ML-r2SCAN+U gives orthorhombic Fr$_3$Mn$_3$Al$_3$NiF$_{20}$ (space group Pna2$_1$, no. 33) a VB1–VB2 splitting in the spin channel of the VBM of 0.004 eV.

ML-r2SCAN+U gives monoclinic Ag$_2$GaCrO$_4$ (space group P2/m, no. 10) a VB1–VB2 splitting in the spin channel of the VBM of 0.133 eV.

ML-r2SCAN meta-GGA gives rhombohedral Fr$_2$Mn$_2$Ga$_2$H$_{13}$ (space group R3, no. 146) a VB1–VB2 splitting in the spin channel of the VBM of 0.309 eV.

ML-r2SCAN meta-GGA predicts that monoclinic AgCu$_4$(AsO$_4$)$_3$ (space group C2/c, no. 15) has a VB1–VB2 splitting in the spin channel of the VBM of 0.003 eV.

ML-r2SCAN+U gives orthorhombic V$_2$W$_3$O$_{14}$ (space group Pmmn, no. 59) a VB1–VB2 splitting in the spin channel of the VBM of 0.004 eV.

ML-r2SCAN+rVV10 predicts that CaCdMnTe3 (space group Cmcm) has a VB1–VB2 splitting in the spin channel of the VBM of 0.014 eV.

ML-r2SCAN+U+rVV10 predicts that monoclinic LiTlFe$_2$Br$_8$ (space group C2/m, no. 12) has a VB1–VB2 splitting in the spin channel of the VBM of 0.021 eV.

ML-r2SCAN+rVV10 predicts that C16H20FeO10 (space group P-1) has a VB1–VB2 splitting in the spin channel of the VBM of 1.274 eV.

ML-r2SCAN+U gives monoclinic Ca$_3$CoOsS$_6$ (space group C2/c, no. 15) a VB1–VB2 splitting in the spin channel of the VBM of 0.009 eV.

ML-r2SCAN meta-GGA gives monoclinic Ca$_5$VAgF$_{14}$ (space group Cm, no. 8) a VB1–VB2 splitting in the spin channel of the VBM of 0.095 eV.

ML-r2SCAN+rVV10 predicts that tetragonal URb2S4 (space group I4/mmm) has a VB1–VB2 splitting in the spin channel of the VBM of 0.068 eV.

ML-r2SCAN+U gives triclinic SrBaScVO$_6$ (space group P1, no. 1) a VB1–VB2 splitting in the spin channel of the VBM of 0.005 eV.

ML-r2SCAN+U gives orthorhombic KSmNiO$_3$ (space group Cmcm, no. 63) a VB1–VB2 splitting in the spin channel of the VBM of 0.023 eV.

ML-r2SCAN+U gives orthorhombic Ca$_2$FeBi$_3$O$_8$ (space group Cmcm, no. 63) a VB1–VB2 splitting in the spin channel of the VBM of 0.024 eV.

ML-r2SCAN+rVV10 predicts that triclinic SnOsIBrF$_6$ (space group P1, no. 1) has a VB1–VB2 splitting in the spin channel of the VBM of 0.142 eV.

ML-r2SCAN+U predicts that cubic K$_2$SnVF$_6$ (space group Fm$\bar{3}$m, no. 225) has a VB1–VB2 splitting in the spin channel of the VBM of 0.001 eV.

ML-r2SCAN meta-GGA predicts that cubic Tl$_2$RbPuF$_6$ (space group Fm$\bar{3}$m, no. 225) has a VB1–VB2 splitting in the spin channel of the VBM of 0.033 eV.

ML-r2SCAN+U predicts that monoclinic Ir$_4$LaAl$_5$O$_{15}$ (space group C2/m, no. 12) has a VB1–VB2 splitting in the spin channel of the VBM of 0.026 eV.

ML-r2SCAN+U+rVV10 gives trigonal AgGeVCl$_6$ (space group P312, no. 149) a VB1–VB2 splitting in the spin channel of the VBM of 0.184 eV.

ML-r2SCAN+U gives orthorhombic NH$_4$MnF$_3$ a VB1–VB2 splitting in the spin channel of the VBM of 0.002 eV.

ML-r2SCAN meta-GGA predicts that hexagonal Ca$_2$Gd$_2$O$_5$ (space group P6$_3$/mmc, no. 194) has a VB1–VB2 splitting in the spin channel of the VBM of 0.080 eV.

ML-r2SCAN meta-GGA predicts that hexagonal FrRuTe2O8 (space group P-6) has a VB1–VB2 splitting in the spin channel of the VBM of 0.134 eV.

ML-r2SCAN meta-GGA gives Sr2MgIn3CuSb2F23 (space group P-1) a VB1–VB2 splitting in the spin channel of the VBM of 0.478 eV.

ML-r2SCAN+rVV10 gives Fr2OsBr6 (space group Ama2) a VB1–VB2 splitting in the spin channel of the VBM of 0.390 eV.

ML-r2SCAN+U gives monoclinic La$_2$CoCrO$_6$ (space group P2$_1$/c, no. 14) a VB1–VB2 splitting in the spin channel of the VBM of 0.002 eV.

ML-r2SCAN+rVV10 gives monoclinic Rb$_2$MgNp$_2$Se$_6$ (space group C2/m, no. 12) a VB1–VB2 splitting in the spin channel of the VBM of 0.003 eV.

ML-r2SCAN+U predicts that Sr3Cr2(SO3)6 (space group R-3c) has a VB1–VB2 splitting in the spin channel of the VBM of 0.003 eV.

ML-r2SCAN+U gives monoclinic ZnCr$_2$(SeO$_3$)$_4$ (space group Pc, no. 7) a VB1–VB2 splitting in the spin channel of the VBM of 0.009 eV.

ML-r2SCAN+rVV10 predicts that triclinic Cs$_6$Mn$_3$SiSn$_2$Se$_4$S$_8$ (space group P$\bar{1}$, no. 2) has a VB1–VB2 splitting in the spin channel of the VBM of 0.014 eV.

ML-r2SCAN meta-GGA gives NiBr2 (space group Pbcn) a VB1–VB2 splitting in the spin channel of the VBM of 0.003 eV.

ML-r2SCAN+rVV10 gives Rb2Na4Gd6Te9S3 (space group C2/c) a VB1–VB2 splitting in the spin channel of the VBM of 0.022 eV.

ML-r2SCAN meta-GGA gives trigonal CsSr$_2$GdSn$_{12}$O$_{16}$ (space group P3, no. 143) a VB1–VB2 splitting in the spin channel of the VBM of 0.072 eV.